| Formula | Space group | Functional | Remark | Result |
|---|---|---|---|---|
| Na3Nb2Zn2HSe2O13 | P-42m | ML-HSE | - | predicted energy gap 4.78 eV |
| amorphous Nd0.6Ta0.4O1.16N0.5 on Ge | - | ML-r²SCAN with hybrid band edges | a learned potential made the glass; this method failed a lab check; 4f levels left out | electron barrier from Ge into Nd0.6Ta0.4O1.16N0.5 1.96 eV |